{"compound": "Fe3AlH(111) surface", "space_group": "Pm-3m", "method": "ML-r2SCAN meta-GGA", "work function [eV]": 4.77}
{"compound": "Tl4Ta2S11(001) surface", "space_group": "P-1", "system": "from the bulk band edges", "method": "ML-r2SCAN+rVV10", "ionization potential [eV]": 5.22}
{"compound": "two-layer HgBi2S4 slab", "method": "ML-r2SCAN+rVV10", "remark": "this method failed a lab check", "work of separation [J/m²]": 0.501}
{"compound": "a-Ge0.35Te0.25Ga0.21Se0.19", "method": "an ML model of a learned potential", "density [g/cm³]": 4.98}
{"compound": "Au(100) deposited on Ag2SiS3(001), lattice match 2", "method": "ML-r2SCAN+rVV10", "remark": "this method failed a lab check", "work of separation [J/m²]": 1.00}
{"compound": "film of MnPt(001) on SrMg2Sb2(0001)", "method": "ML-r2SCAN+rVV10 with HSE06 band edges", "remark": "this method failed a lab check", "electron barrier [eV]": 0.44}
{"compound": "FeP2", "space_group": "Pnnm", "system": "H interstitial, defect formation energy minimized over growth conditions", "method": "ML-r2SCAN with HSE06 band edges", "remark": "further charges may be stable", "formation energy with Fermi level in mid gap [eV]": 1.48}
{"compound": "C7H4Ag2O6S", "space_group": "P-1", "method": "ML-r2SCAN meta-GGA", "shear modulus [GPa]": 10.0}
{"compound": "CeIrSi2", "space_group": "Cmcm", "system": "(103) surface", "method": "ML-r2SCAN meta-GGA", "surface energy [J/m²]": 1.47}
{"compound": "KBi(SO4)Cl2(001) surface", "space_group": "P2_12_12_1", "method": "ML-r2SCAN meta-GGA", "ionization potential [eV]": 7.52}
{"compound": "Ba2CBi", "space_group": "C2", "method": "ML-r2SCAN meta-GGA", "shear modulus [GPa]": 12.5}
{"compound": "La2Te3", "space_group": "Fddd", "system": "(100) surface", "method": "ML-r2SCAN+rVV10", "ionization potential [eV]": 5.17}
{"compound": "GaP0.0625As0.9375/Ga0.9375In0.0625As heterojunction, pseudomorphic on InP(001)", "method": "ML-HSE06 + SOC", "remark": "this method failed a lab check", "electron barrier from the first layer into the second [eV]": -0.09}
{"compound": "Sn on AlGaSb2(001)", "method": "ML-r2SCAN meta-GGA", "interface energy [J/m²]": 0.28}
{"compound": "Mg3ZnO4", "space_group": "Pm-3m", "system": "N atom occupying an O lattice site", "method": "ML-HSE06 hybrid DFT", "remark": "further charges may be stable", "transition level above valence band (0/-1) [eV]": 1.29}
{"compound": "Mo(110)–1L-phosphorene interface", "method": "ML-r2SCAN+rVV10 with HSE06 band edges", "remark": "this method failed a lab check", "electron barrier [eV]": 0.61}